According to an ML model of a dielectric-dependent hybrid with spin–orbit coupling, KNb0.75Sb0.25O3/LaScO3 on SrTiO3(001) (remark: this method failed a lab check) has a valence band discontinuity ΔEv (positive if higher in KNb₀.₇₅Sb₀.₂₅O₃) of -0.4 eV.

At the ML model of a dielectric-dependent hybrid with spin–orbit coupling level, the NaNbO₃/LaSc₀.₅Ga₀.₅O₃ heterojunction on YAlO₃(001) (remark: this method failed a lab check) shows a valence band discontinuity ΔEv (positive if higher in NaNbO₃) of -0.2 eV.

At the ML model of a dielectric-dependent hybrid with spin–orbit coupling level, SrSnO3/NaSbO3 on NaTa0.75Sb0.25O3(001) (remark: this method failed a lab check) shows a valence band discontinuity ΔEv (positive if higher in SrSnO₃) of 0.3 eV.

At the ML model of a dielectric-dependent hybrid with spin–orbit coupling level, KNbO3/Ba0.5Sr0.5TiO3 on NdScO3(001) (remark: this method failed a lab check) shows a valence band discontinuity ΔEv (positive if higher in KNbO₃) of -0.1 eV.

At the ML model of a dielectric-dependent hybrid with spin–orbit coupling level, the KTaO₃/SrZrO₃ heterojunction on Ba₀.₅Sr₀.₅Hf₀.₇₅Ti₀.₂₅O₃(001) (remark: this method failed a lab check) shows a valence band discontinuity ΔEv (positive if higher in KTaO₃) of 0.5 eV.

At the ML model of a dielectric-dependent hybrid with spin–orbit coupling level, the KNb₀.₅Ta₀.₅O₃/NaSb₀.₅Ta₀.₅O₃ heterojunction on CaHfO₃(001) (remark: this method failed a lab check) shows a valence band discontinuity ΔEv (positive if higher in KTa₀.₅Nb₀.₅O₃) of 0.5 eV.

At the ML model of a dielectric-dependent hybrid with spin–orbit coupling level, the KTaO₃/LaSc₀.₇₅Al₀.₂₅O₃ heterojunction on SrTiO₃(001) (remark: this method failed a lab check) shows a valence band discontinuity ΔEv (positive if higher in KTaO₃) of -0.3 eV.

At the ML model of a dielectric-dependent hybrid with spin–orbit coupling level, the β-Al₀.₇₅In₀.₅Ga₀.₇₅O₃/β-Ga₁.₇₅In₀.₂₅O₃ heterojunction on β-Al₀.₇₅In₀.₂₅GaO₃(001) (remark: this method failed a lab check) shows a valence band discontinuity ΔEv (positive if higher in β-Al₀.₇₅In₀.₅Ga₀.₇₅O₃) of 0.1 eV.

At the ML model of a dielectric-dependent hybrid with spin–orbit coupling level, La0.5Y0.5Al0.5Sc0.5O3/Sr0.5Pb0.5SnO3 on Y0.5Bi0.5Sc0.25Lu0.75O3(001) (remark: this method failed a lab check) shows a valence band discontinuity ΔEv (positive if higher in La₀.₅Y₀.₅Al₀.₅Sc₀.₅O₃) of -0.4 eV.

According to an ML model of a dielectric-dependent hybrid with spin–orbit coupling, the SrSnO₃/NaSb₀.₅Ta₀.₅O₃ heterojunction on AgNbO₃(001) (remark: this method failed a lab check) has a valence band discontinuity ΔEv (positive if higher in SrSnO₃) of -0.1 eV.

At the ML model of a dielectric-dependent hybrid with spin–orbit coupling level, the SrZrO₃/KNbO₃ heterojunction on NdGaO₃(001) (remark: this method failed a lab check) shows a valence band discontinuity ΔEv (positive if higher in SrZrO₃) of -0.3 eV.

At the ML model of a dielectric-dependent hybrid with spin–orbit coupling level, NaSbO3/SrSn0.5Ti0.5O3 on PbGeO3(001) (remark: this method failed a lab check) shows a valence band discontinuity ΔEv (positive if higher in NaSbO₃) of -0.6 eV.

According to an ML model of a dielectric-dependent hybrid with spin–orbit coupling, β-Al1.25Ga0.75O3/β-Al0.75Ga1.25O3 on β-Al0.75In0.25GaO3(010) (remark: this method failed a lab check) has a valence band discontinuity ΔEv (positive if higher in β-Al₁.₂₅Ga₀.₇₅O₃) of -0.1 eV.

At the ML model of a dielectric-dependent hybrid with spin–orbit coupling level, K0.5Na0.5Ta0.5Nb0.5O3/KNb0.75Sb0.25O3 on KTaO3(001) (remark: this method failed a lab check) shows a valence band discontinuity ΔEv (positive if higher in K₀.₅Na₀.₅Ta₀.₅Nb₀.₅O₃) of 0.2 eV.

At the ML model of a dielectric-dependent hybrid with spin–orbit coupling level, the Sr₀.₅Ba₀.₅ZrO₃/Bi₀.₅La₀.₅LuO₃ heterojunction on PrScO₃(001) (remark: this method failed a lab check) shows a valence band discontinuity ΔEv (positive if higher in Ba₀.₅Sr₀.₅ZrO₃) of -1.5 eV.

At the ML model of a dielectric-dependent hybrid with spin–orbit coupling level, the β-In₀.₅Al₀.₅GaO₃/β-Ga₁.₇₅In₀.₂₅O₃ heterojunction on β-Ga₂O₃(001) (remark: this method failed a lab check) shows a valence band discontinuity ΔEv (positive if higher in β-Al₀.₅In₀.₅GaO₃) of 0.2 eV.